Q: What does ML-HSE06 give for Mg8Mn6Sb2O23 [P-1]?
A: The predicted energy band gap is 2.10 eV.